Zr4GeN2Bi (space group Pmm2, #25) by ML-DFT-r2SCAN => elastic shear modulus 55 GPa